Estimated by a model fitted to DFT

Cr$_3$C(001) [Pnma] with a NbAs$_2$(20$\bar{1}$) [C2/m] overlayer was studied in ML-r2SCAN+rVV10, where its ideal work of separation equals 4.2 J/m2. GaSb(110) [F$\bar{4}$3m] with a RbBr(110) [Fm$\bar{3}$m] overlayer was studied in ML-r2SCAN+rVV10, where its ideal work of separation equals 0.23 J/m2. TiAl(101) [P4/mmm] with an Y$_4$C$_5$(110) [Pbam] overlayer was studied in ML-r2SCAN+rVV10, where its ideal work of separation equals 2.53 J/m2. Within ML-r2SCAN+rVV10, V$_3$Ge(111) [Pm$\bar{3}$n] with a CoSi$_2$(111) [Fm$\bar{3}$m] overlayer is found to have an ideal work of separation of 4.97 J/m2. InSb(100) [F$\bar{4}$3m] with a HfMo$_2$(111) [Fd$\bar{3}$m] overlayer was studied in ML-r2SCAN+rVV10 (remark: this method failed a lab check: work of separation), where its ideal work of separation equals 3.15 J/m2. Mg$_2$GeO$_4$(110) [Fd$\bar{3}$m] with a CaZrO$_3$(010) [Pnma] overlayer was studied in ML-r2SCAN+rVV10, where its ideal work of separation equals 1.38 J/m2. Pm-3m NdZn(111) on P-4m2 InGaSb2(001) [zincblende (100)] was studied in ML-r2SCAN+rVV10 (remark: this method failed a lab check: work of separation), where its ideal work of separation equals 2.13 J/m2. a Mg(0001)/Sn-ended SrSnO$_3$(010) (orthorhombic perovskite structure) stack was studied in ML-r2SCAN+rVV10 (remark: this method failed a lab check: a work of adhesion's change between two substrates), where its ideal work of separation equals 2.53 J/m2. Within ML-r2SCAN+rVV10, Mg(10$\bar{1}$0) [P6$_3$/mmc] with a Ru$_2$Si(100) [Pnma] overlayer is found to have an ideal work of separation of 3.36 J/m2. CsF(100) [Fm$\bar{3}$m] with a SiC(100) [F$\bar{4}$3m] overlayer was studied in ML-r2SCAN+rVV10, where its ideal work of separation equals 0.53 J/m2. Within ML-r2SCAN+rVV10, Ti(10$\bar{1}$1) [P6$_3$/mmc] with a Ni$_3$C(10$\bar{1}$4) [R$\bar{3}$c] overlayer is found to have an ideal work of separation of 5.6 J/m2. Within ML-r2SCAN+rVV10, ZrGe$_2$(010) [Cmcm] with a TiAl(001) [P4/mmm] overlayer is found to have an ideal work of separation of 4.6 J/m2.